These calculated values have been blurred a little, so none is exact.

For a tin-vacancy complex (Vac_Ge–Sn_Ge) in diamond-cubic Ge (Fd-3m, No. 227), we find the approximate DFT-HSE06 binding energy (positive if they attract) (between neutral defects) to be about 0.50 eV.
The value we adopt for the approximate DFT-HSE06 binding energy (positive if they attract) (between neutral defects) of a pair made of a tin-on-indium substitution and a magnesium-on-indium substitution (Sn_In–Mg_In) in zincblende InP is 1.81 eV.
Applied to a pair made of a hydrogen interstitial and a magnesium-on-silicon substitution (H_i–Mg_Si) in quartz (SiO2) (P3_221, No. 154) (remark: the host may rearrange around Mg_Si–H_i(+2); the host may rearrange around Mg_Si–H_i(+1)), approximate DFT-r2SCAN gives the transition level above valence band (+2/+1) as about -0.86 eV.
If approximate DFT-HSE06 is used for zinc hopping between interstitial positions in tetragonal SnO (net charge 0), the resulting migration barrier (within the (0 0 1) plane) is about 0.40 eV.
Result for P in place of As at the interface of In0.25Ga0.75As on GaAs(001) (1.56×10¹⁴ per cm²), approximate DFT-r2SCAN level, segregation energy (from the interior of GaAs): about -0.03 eV.
The electron barrier obtained with approximate r²SCAN with HSE06 band edges for ZrRu2 deposited on β-Ga2O3(-201) (remark: this method failed its lab check) is about -0.75 eV.
Property: lowest energy found relative to the nearest pair (charge +1, 3.55 Å apart); system: a pair made of a sulfur-on-oxygen substitution and a germanium-on-gallium substitution (S_O–Ge_Ga) in beta-Ga2O3; approximate DFT-r2SCAN value: 0.03 eV.
As for the Ta(In) alloy at 450 K, the segregation energy at the deepest site with approximate DFT-r2SCAN comes out at about -0.5 eV.
If approximate DFT-r2SCAN is used for Ca on Al's site next to Si on Al's site in α-Al2O3 (R-3c), the resulting lowest energy found relative to the nearest pair (charge 0, 3.85 Å apart) is 0.40 eV.
Question: For a pair made of a native oxygen interstitial and a silicon-on-gallium substitution (O_i–Si_Ga) in β-Ga2O3, what is the metastable transition level below conduction band (0/-1) in approximate DFT-HSE06? Answer: 2.1 eV.
System: a pair made of a hydrogen interstitial and an arsenic-on-germanium substitution (H_i–As_Ge) in rutile GeO2 (P4_2/mnm, No. 136); functional: approximate DFT-HSE06; metastable transition level below conduction band (+2/+1): about 0.6 eV.
For P for Ge in the film (site 6, with 5 Ti, 1 Ge and 1 Si as neighbours) at a contact of amorphous Ti0.50(Si,Ge)0.50 on Si0.5Ge0.5, wide sample 4, approximate HSE06 (VASP, unrelaxed, spin: True) gives the shift of the electron barrier as about 0.08 eV.
As for rhombohedral CsGeI3(11-20) covered by orthorhombic RuAs2(010), the work of separation with approximate r²SCAN+rVV10 comes out at about 0.96 J/m².
